# Values estimated by a neural network for possibly hypothetical materials (not simulated directly)

With ML-r2SCAN+rVV10, we obtain for glassy (Sc₀.₅₇Y₀.₄₃)₂O₃ (remark: a learned potential made the glass) a formation energy of -3.77 eV atom⁻¹.